Rough figures, taken from calculations and perturbed at random

4H-SiC, O on C's site
functional: approximate HSE06
transition level above valence band (+2/+1): 2.26 eV

rhombohedral LaAlO3, vacancy of La next to interstitial H
functional: approximate HSE06
remark: the host may rearrange around v_La–H_i(+1); the host may rearrange around v_La–H_i(0)
+1/0 ionization level above the VBM: 0.37 eV

bulk 2H-MoS2, one N atom in place of a host S atom in the first coordination shell of Nb at a site normally held by Mo
functional: approximate HSE06
transition level above valence band (0/-1): -0.25 eV

monoclinic ZrO2 (P21/c), Ga on the Zr site
functional: approximate HSE06
remark: the host may rearrange around Ga_Zr(+1)
location of ε(+1/0) above the valence band edge: 0.61 eV

InGaZnO4 (P2/m), nearest-neighbour configuration of substitutional Sn on the In site and substitutional Li on the Zn site, an ordered alloy
functional: approximate HSE06
energy of the +1/0 transition above the valence band top: 0.25 eV

beta-Si3N4, substitutional C on the Si site next to substitutional C on the N site
functional: approximate HSE06
position of the +2/+1 level above the VBM: 0.58 eV

alpha-quartz SiO2 (P3221), Al_Si substitution next to carbon on the oxygen site
functional: approximate HSE06
remark: Al_Si–C_O(0) has rearranged away from the named sites
E(+1/0) − E_VBM: 2.93 eV

polar orthorhombic HfO2, complex of an Al_Hf substitution and substitutional yttrium on the hafnium sublattice
functional: approximate HSE06
remark: the host may rearrange around Al_Hf–Y_Hf(+1)
transition level above valence band (+1/0): 0.43 eV

β-Ga2O3, carbon atom occupying an oxygen site next to zirconium substituting for gallium
functional: approximate HSE06
position of the +1/-1 level above the VBM: 3.26 eV

zinc-blende GaAs (F-43m), nearest-neighbor pair of a vacant Ga site and Be replacing a Ga atom
functional: approximate HSE06
remark: Be_Ga–v_Ga(0) can rearrange into a lower defect; the host may rearrange around Be_Ga–v_Ga(0); Be_Ga–v_Ga can rearrange into a lower defect
thermodynamic charge transition level (0/-1) from the valence band: 0.18 eV

diamond-cubic Ge (Fd-3m), C on Ge's site next to S on Ge's site
functional: approximate HSE06
transition level above valence band (+1/0): 0.07 eV

Hf0.5Zr0.5O2 in hafnia's polar orthorhombic form, with Hf and Zr in alternate (001) planes, first-neighbour pair formed by the Hf monovacancy and substitutional Si on the Hf site
functional: approximate HSE06
remark: the host may rearrange around Si_Hf–v_Hf(-1); Si_Hf–v_Hf(-4) may not be converged
energy of the -1/-4 transition above the valence band top: 2.09 eV

silicon, substitutional N on the Si sublattice paired with a Si vacancy
functional: approximate HSE06
0/-1 ionization level above the VBM: 1.13 eV

wurtzite ZnO (P63mc), Cu on Zn's site next to Si on Zn's site
functional: approximate HSE06
location of ε(+2/+1) above the valence band edge: 1.45 eV

fluorite CaF2, nearest-neighbor pair of a missing Ca atom and O replacing a F atom
functional: approximate HSE06
remark: O_F–v_Ca(+1) can rearrange into a lower defect; the host may rearrange around O_F–v_Ca(+1); the host may rearrange around O_F–v_Ca(-1); O_F–v_Ca can rearrange into a lower defect
(+1/-1) level measured from the valence band maximum: 2.37 eV

wurtzite AlN (P63mc), substitutional Zn on the Al sublattice beside S substituting for N
functional: approximate HSE06
thermodynamic +1/0 level above the valence band: -0.04 eV

bixbyite In2O3, interstitial H atom in the first coordination shell of the C_O substitutional defect
functional: approximate HSE06
remark: C_O–H_i(+7) may not be converged; the host may rearrange around C_O–H_i(+5); C_O–H_i(+5) may not be converged
transition level above valence band (+7/+5): 0.54 eV

hafnon, HfSiO4, Y at a site normally held by Hf in the first coordination shell of F substituting for O
functional: approximate HSE06
remark: the host may rearrange around F_O–Y_Hf(-2)
0/-2 charge-state transition energy above the VBM: 6.04 eV

α-Al2O3, complex of the C_Al substitutional defect and Y at a site normally held by Al at nearest-neighbour separation
functional: approximate HSE06
(0/-1) level measured from the valence band maximum: 4.65 eV

anatase TiO2, Al_Ti substitution
functional: approximate HSE06
thermodynamic 0/-1 level above the valence band: 0.8 eV

ZrSiO4 (I41/amd), F_O-P_Si complex
functional: approximate HSE06
remark: some electrons of F_O–P_Si(-4) may be the host's own
0/-4 charge-state transition energy above the VBM: 6.32 eV

antiferrodistortive SrTiO3, single Al atom replacing Ti immediately neighbouring the O vacancy
functional: approximate HSE06
remark: sensitive to the host's soft mode; the perfect host can distort, which the reference lacks
location of ε(+2/+1) above the valence band edge: 0.66 eV

zinc-blende GaSb (F-43m), Zn_Ga-V_Sb pair
functional: approximate HSE06
remark: the host may rearrange around Zn_Ga–v_Sb(-2)
position of the 0/-2 level above the VBM: 0.31 eV

zinc-blende ZnS (F-43m), one H atom in an interstitial position paired with substitutional Ag on the Zn site at nearest-neighbour distance
functional: approximate HSE06
0/-2 ionization level above the VBM: 3.36 eV